Predictions of a model fitted to DFT for materials that may not exist:

Compound & Method & Remark & Result \\
\hline
crystalline Hf3YTa4 deposited on HfO2 & ML-r2SCAN & a learned potential made the glass; this method failed a lab check & effective work function 3.50 eV \\
Al(001) on top of NaTaO3(120) (orthorhombic perovskite type) & ML-r²SCAN+rVV10 with HSE06 band edges & - & electron Schottky barrier -0.17 eV \\